Machine-learning estimates, not calculations

corundum (Al2O3), nearest-neighbour pair of the Cd-on-Al substitution and the C_i defect
functional: surrogate HSE06
remark: shallow levels aren't counted
transition level above valence band (0/-1): 4.38 eV

wurtzite AlN in P63mc, Ag_Al substitutional defect next to the Be-on-Al substitution
functional: surrogate HSE06
binding energy of the pair in charge state 0: 0.48 eV

BN in P63/mmc, interstitial Cu atom carrying total charge -1, hexagonal
functional: estimated r2SCAN
energy barrier for diffusion (excluding formation): 0.14 eV

diamond, complex of substitutional B on the C sublattice and an extra, interstitial Cl atom
functional: ML-estimated HSE06
remark: shallow levels aren't counted
transition level above valence band (0/-1): 4.29 eV

rhombohedral LaAlO3 in R-3c, In atom occupying an Al site next to a Be_i interstitial
functional: estimated HSE06
binding energy (positive if they attract) (between neutral defects): 0.32 eV

polar orthorhombic HfO2, nearest-neighbour pair of one W atom in place of a host Hf atom and the V_Hf defect
functional: estimated HSE06
binding energy (attraction positive) for W_Hf(0) + v_Hf(-4) → W_Hf–v_Hf(-4): 0.19 eV

fluorite CeO2, Ga on O's site next to Zr on Ce's site
functional: ML-estimated HSE06
binding energy (positive if they attract) (Ga_O(+5) + Zr_Ce(0) → Ga_O–Zr_Ce(+5)): 0.89 eV

BAs in F-43m, interstitial Sb in charge state -1, zinc-blende
functional: surrogate r2SCAN
migration barrier: 1.65 eV

CoSi2 in Fm-3m, He interstitial, fluorite-type
functional: ML-predicted r2SCAN
hopping barrier for long-range diffusion: 0.28 eV

zinc-blende SiGe, nearest-neighbor pair of an O_i interstitial and Si at a Ge site, an ordered alloy
functional: estimated HSE06
binding energy (positive if they attract) (Si_Ge(0) + O_i(0) → Si_Ge–O_i(0)): 0.8 eV

quartz-type GeO2, extra, interstitial copper atom paired with an extra, interstitial lithium atom
functional: surrogate HSE06
association energy for Cu_i(-1) + Li_i(+1) → Cu_i–Li_i(0): 1.68 eV

monoclinic ZrO2, one Cl atom in an interstitial position and Ge substituting for Zr on neighbouring sites
functional: ML-predicted HSE06
binding energy for all-neutral constituents: 0.75 eV

wurtzite GaN, C on the N sublattice in the first coordination shell of Ca at a site normally held by Ga
functional: ML-predicted HSE06
binding energy for all-neutral constituents: 0.76 eV

bixbyite Y2O3, Ba at a site normally held by Y next to an interstitial Y atom
functional: estimated HSE06
remark: shallow levels aren't counted
energy of the +2/+1 transition below the conduction band bottom: 1.03 eV

bixbyite In2O3, Be atom occupying an In site next to Si on the In site
functional: ML-HSE06
neutral-state association energy: 2.1 eV

4H-SiC, Mn_int in charge state +1
functional: ML-predicted r2SCAN
hopping barrier for long-range diffusion: 3.34 eV

bulk 2H-MoS2, Cu at an interstitial site as a nearest neighbour of C occupying one S site
functional: ML-predicted HSE06
remark: shallow levels aren't counted
transition level above valence band (0/-1): 0.5 eV

fluorite CaF2, Br_F with a neighbouring V_F with charge +3
functional: ML-predicted r2SCAN
migration barrier: 2.04 eV

Hf0.5Zr0.5O2 in hafnia's polar orthorhombic form, with Hf and Zr in alternate (001) planes, one Ta atom in place of a host Zr atom and In on the Zr sublattice side by side
functional: estimated HSE06
remark: shallow levels aren't counted
(-4/-5) level measured from the valence band maximum: 5.57 eV

sinoite (Si2N2O), nearest-neighbour pair of a single Y atom replacing Si and the Fe_Si substitutional defect
functional: ML-estimated HSE06
reaction energy gain for Fe_Si(-1) + Y_Si(-1) → Fe_Si–Y_Si(-2): -0.51 eV

diamond cubic Si in Fd-3m, P on Si's site next to interstitial vanadium (V, which isn't a vacancy)
functional: ML-predicted HSE06
binding energy for neutral defects (isolated defects minus complex): 0.51 eV

B3 AlAs, P substituting for As next to one Na atom in place of a host Al atom
functional: estimated HSE06
energy lowering upon pairing, Na_Al(-1) + P_As(0) → Na_Al–P_As(-1): 0.39 eV

wurtzite ZnO, C on Zn's site next to Ti on Zn's site
functional: estimated HSE06
Fermi-level-dependent binding energy at the conduction band's bottom: 0.83 eV

ZnTe in F-43m, Be migration by the interstitial mechanism, zinc-blende, charge +2
functional: ML-predicted r2SCAN
migration energy: 0.44 eV

cuprite Cu2O, As in place of one Cu atom next to F in place of one O atom
functional: ML-HSE06
remark: shallow levels aren't counted
transition level above valence band (+1/0): 1.32 eV

MgO in Fm-3m, nearest-neighbour pair of Mg at an interstitial site and B substituting for Mg
functional: estimated HSE06
binding energy for E_F pinned at mid-gap: 0.43 eV

rutile SnO2, Br at a site normally held by O in the first coordination shell of the S_O substitutional defect
functional: ML-estimated HSE06
binding energy (attraction positive) for Br_O(+1) + S_O(0) → Br_O–S_O(+1): 0.31 eV

GaAs, mobile interstitial W with charge +3, zinc-blende
functional: estimated r2SCAN
long-range migration barrier: 1.65 eV

CuAu-I ordered InGaAs2, nearest-neighbour configuration of the Te_As substitutional defect and one Sb atom in place of a host In atom, an ordered alloy
functional: surrogate HSE06
complex binding energy, Sb_In(+2) + Te_As(+1) → Sb_In–Te_As(+3): -0.9 eV

α-quartz SiO2, As_Si-Zn_Si pair
functional: surrogate HSE06
remark: shallow levels aren't counted
+1/0 level relative to the VBM: 0.86 eV

CdTe in F-43m, +3 state of mobile interstitial Hf, zinc-blende
functional: ML-r2SCAN
diffusion barrier: 1.3 eV

InGaZnO4 in P2/m, F atom occupying an O site next to a Ta_In substitution, an ordered alloy
functional: estimated HSE06
neutral-state association energy: -0.61 eV